Rough figures, taken from calculations and perturbed at random.

Note on a complex of carbon replacing aluminum and germanium replacing aluminum in alpha-Al2O3: transition level above valence band (+1/0) with approximate PBE0 is about 4.94 eV.
Entry for a complex of carbon replacing oxygen and lanthanum replacing hafnium in ferroelectric orthorhombic HfO2: approximate r2SCAN meta-GGA transition level above valence band (+1/0) = about 2.29 eV.
Approximate r2SCAN meta-GGA puts the transition level above valence band (-1/-2) for a complex of carbon replacing oxygen and zirconium replacing silicon in α-quartz O2Si (P3_221) (remark: C_O–Zr_Si(-1) has rearranged away from the named sites; C_O–Zr_Si(-2) has rearranged away from the named sites) at about 3.60 eV.
For the transition level above valence band (0/-1) of a complex of magnesium replacing hafnium and the oxygen vacancy in monoclinic HfO2 (P2_1/c), approximate PBE0 yields about 4.72 eV.
For a complex of magnesium replacing hafnium and nitrogen replacing oxygen in monoclinic HfO2 (P2_1/c) (remark: Mg_Hf–N_O(+3) has rearranged away from the named sites), the transition level above valence band (+3/+2) expected from approximate HSE06 hybrid DFT is 0.72 eV.
The approximate r2SCAN meta-GGA data give the transition level above valence band (0/-1) for a complex of aluminum replacing gallium and nitrogen replacing oxygen in β-Ga2O3 (C2/m) as about 1.68 eV.
